Surrogate-model predictions

silicon carbide [P63mc, no. 186], diffusion of the Hf_C-V_C complex, 4H, doubly positive | ML-r2SCAN | migration barrier: 5.8 eV